Crystal & Space group & Functional & Result \\
\hline
Ga6 O18 Sr3 Ti1 Zr2 & #152 & ML-DFT (r2SCAN) & high-frequency dielectric constant ε∞ (r2SCAN) 3.55 \\
F13 La4 Rb1 & #82 & ML-DFT (r2SCAN) & electronic dielectric constant 2.53 \\